Machine-learning estimates, not calculations

Compound  Theory  Interface separation energy [J/m2]
P6/mmm YSi2(10-11) on Im-3m Li(110)  ML-estimated r2SCAN+rVV10  1.47